Surrogate-model predictions

{"formula": "4H-SiC", "case": "Al on Si's site next to Pd on C's site", "xc": "ML-predicted HSE06", "remark": "shallow levels aren't counted", "transition level above valence band (0/-1) [eV]": 1.97}
{"formula": "wurtzite GaN", "case": "Fe on Ga's site next to Y on Ga's site", "xc": "ML-HSE06", "remark": "shallow levels aren't counted", "(+1/0) level measured from the valence band maximum [eV]": 0.06}
{"formula": "zinc-blende BAs", "case": "In on B's site next to interstitial H", "xc": "surrogate HSE06", "association energy for In_B(0) + H_i(0) → In_B–H_i(0) [eV]": 0.15}
{"formula": "zinc-blende GaAs", "case": "first-neighbour pair formed by Sn at a site normally held by Ga and one Sr atom in place of a host Ga atom", "xc": "estimated HSE06", "binding energy for all-neutral constituents [eV]": 1.53}